Estimates, from a fitted model

Columns: ML-estimated Poisson's ratio σ; ML-estimated heat conductivity [W/(m K)]
Ti3Al1.1N0.36C1.44 = 0.19 28
CsDyMnSe3 = 0.27 0.9
GeC1.017B0.009Al0.006 [P6_3mc] = 0.17 190
Mg3Al2C3O12 [Ia-3d] = 0.28 4.1
Al0.752Ga0.048Co6.32Ni0.88 = 0.30 55
Mg3Ga2Ti3O12 = 0.30 3.7
TiCuRh2 = 0.31 33
Er2CdGe2 = 0.24 14